formula & space group & system & theory & work function [eV] \\
\hline
Ba₈C₁₅O₅Y₆ (001) surface & P2/m & - & ML-r2SCAN & 2.29 \\
Bi₈C₈CaSc₂ (001) surface & P4 & - & ML-r2SCAN & 3.71 \\
CaCuSn (210) surface & F4̄3m & - & ML-r2SCAN & 3.38 \\
yttrium nickel borocarbide (YNi₂B₂C) & I4/mmm & (101) facet & ML-r2SCAN & 2.61 \\
Ga₃Hf₂Mn (0001) surface & R3̄m & - & ML-r2SCAN & 3.86 \\
B₂Hf₃Si₂ (0001) surface & P3̄m1 & - & ML-PBEsol & 4.85 \\
Cd₂PtSc (112) surface & Cmcm & - & ML-r2SCAN & 4.03 \\
AgRh₂ (011̄4) surface & P3̄m1 & - & ML-r2SCAN & 4.71 \\